Machine-learning estimates, not calculations

Formula & Symmetry & Case & Functional & Remark & Result \\
\hline
β-Si3N4 & - & pair made of Si-site Nb and Si-site C & surrogate HSE06 & - & association energy for neutral defects (> 0 is attractive) 0.99 eV \\
4H-SiC & - & migration of the Bi_Si–V_Si pair, q=0 & ML-predicted HSE06 & - & migration barrier 5.59 eV \\
fluorite-type CaF2 & - & Cr_i diffusion, q=+2 & ML-r2SCAN & - & migration barrier 1.89 eV \\
ZnSe & - & pair made of Zn-site Si and Zn-site Nb & estimated HSE06 & - & association energy for neutral defects (> 0 is attractive) 0.42 eV \\
monoclinic HfO2 & - & pair made of vanadium in an interstitial position and Hf-site Y & surrogate HSE06 & shallow levels aren't counted & (0/-) thermodynamic transition level above the valence band edge 4.24 eV \\
ordered Hf0.5Zr0.5O2 & Pc & pair made of Hf-site Si and O-site Se, chemically ordered alloy & ML-HSE06 & shallow levels aren't counted & (8+/6+) thermodynamic transition level above the valence band edge 0.58 eV \\
cubic diamond (C) & - & pair made of N at a substitutional site and Ga at a substitutional site & ML-HSE06 & - & association energy for EF = Ev + Eg/2 (> 0 is attractive) 3.02 eV \\
alpha-Al2O3 & - & pair made of N in an interstitial position and Al-site Y & surrogate HSE06 & - & association energy for Y_Al^• + N_i^•• ⇌ (Y_Al-N_i)^••• (> 0 is attractive) 0.3 eV \\
α-SnO & P4/nmm & Mo on Sn's site next to a vacancy of O & estimated HSE06 & shallow levels aren't counted & (2+/+) thermodynamic transition level below the conduction band edge 0.27 eV \\
GeO2 & P3121 & B migration by the interstitial mechanism, α-quartz, charge +1 & ML-predicted r2SCAN & - & migration barrier 1.48 eV \\
sinoite (Si2N2O) & - & pair made of N-site S and O-site Cl & ML-estimated HSE06 & shallow levels aren't counted & (0/2-) thermodynamic transition level above the valence band edge 5.59 eV \\
diamond cubic Si & Fd-3m & interstitial Li next to interstitial N & ML-predicted HSE06 & - & association energy for neutral defects (> 0 is attractive) 1.66 eV \\